# ML estimates

Calculations on Pd(111)/GeO2(0001) (quartz type) with ML-r2SCAN+rVV10 (remark: this method failed a lab check) yield a work of separation (WoS) of 0.49 J/m2.